Surrogate-model predictions

Calculations on Be on Al's site next to C on Al's site in wurtzite AlN with estimated HSE06 yield a charge-conserving binding energy for Be_Al(-1) + C_Al(-2) → Be_Al–C_Al(-3) of -0.4 eV.